Estimated by a model fitted to DFT

F-43m HfPdSn(110) on P42/nmc ZrO2(001) was studied in ML-r2SCAN+rVV10, where its work of separation equals 1.7 J/m².
the Ni3Se2 (10-11)/HfC (100) interface was studied in ML-r2SCAN+rVV10, where its work of separation equals 1.4 J/m².
the Pd13Te3 (111)/BaSi2O5 (100) interface was studied in ML-r2SCAN+rVV10 (remark: this method failed a lab check: work of separation), where its work of separation equals 0.9 J/m².
the Nb4O5 (201)/SnSe2 (0001) interface was studied in ML-r2SCAN+rVV10 (remark: this method failed a lab check: work of separation), where its work of separation equals 1.6 J/m².
Within ML-r2SCAN+rVV10, P-3m1 ZrSe2(0001) on P-3m1 Ba5Ta4O15(0001) is found to have a work of separation of 0.4 J/m².
the ZrH2 (101)/Mo2GaC (10-12) interface was studied in ML-r2SCAN+rVV10, where its work of separation equals 2.6 J/m².
Within ML-r2SCAN+rVV10, the Sn (101)/Y3Ge4 (001) interface is found to have a work of separation of 1.5 J/m².
Within ML-r2SCAN+rVV10, the Mo3Al2C (100)/SrWO4 (101) interface (remark: this method failed a lab check: work of separation) is found to have a work of separation of 0.9 J/m².
a film of Na (110) on B-terminated AlB2 (0001) (aluminium diboride type) was studied in ML-r2SCAN+rVV10 (remark: this method has passed no lab check, and failed one on pairs that react), where its work of separation equals 2 J/m².
Within ML-r2SCAN+rVV10, the Cu (100)/MoP (10-10) interface is found to have a work of separation of 3 J/m².
Within ML-r2SCAN+rVV10, the CuAl2 (101)/FePt (001) interface is found to have a work of separation of 4.1 J/m².
Within ML-r2SCAN+rVV10, the Co2MnSi (111)/AuSn4 (001) interface is found to have a work of separation of 3 J/m².
the Ta2Se (001)/HgCdO2 (100) interface was studied in ML-r2SCAN+rVV10 (remark: this method failed a lab check: work of separation), where its work of separation equals 0.6 J/m².
Within ML-r2SCAN+rVV10, P6/mmm LaCu2(10-11) on Pm-3m LaB6(111) is found to have a work of separation of 2 J/m².
a film of CoAl (110) on ZrSi (210) (FeB type) was studied in ML-r2SCAN+rVV10 (remark: this method has passed no lab check, and failed one on pairs that react), where its work of separation equals 3.2 J/m².
Pm-3m PdCu3(100) on Pm-3n Nb3Pt(100) was studied in ML-r2SCAN+rVV10, where its work of separation equals 4.3 J/m².
Within ML-r2SCAN+rVV10, a film of CuPd (110) on TaN (110) (rock salt structure) (remark: this method has passed no lab check, and failed one on pairs that react) is found to have a work of separation of 3.8 J/m².
Within ML-r2SCAN+rVV10, the TiRe (110)/Ti9Se2 (010) interface is found to have a work of separation of 3.6 J/m².
Within ML-r2SCAN+rVV10, Pm-3m YMg(100) on Fd-3m PrMg2(100) is found to have a work of separation of 1.9 J/m².
the ZrSi (010)/Pd (111) interface was studied in ML-r2SCAN+rVV10, where its work of separation equals 4.1 J/m².
P-3m1 NiTe2(0001) on Pm-3m ScPt3(100) was studied in ML-r2SCAN+rVV10, where its work of separation equals 2.1 J/m².
Within ML-r2SCAN+rVV10, the CuS2 (100)/PtSb (10-10) interface is found to have a work of separation of 0.5 J/m².
the Al (100)/IrGe (011) interface was studied in ML-r2SCAN+rVV10, where its work of separation equals 2.5 J/m².
Fd-3m Bi2Ru2O7(111) on Fm-3m ZrO2(111) was studied in ML-r2SCAN+rVV10 (remark: this method failed a lab check: work of separation), where its work of separation equals 2.1 J/m².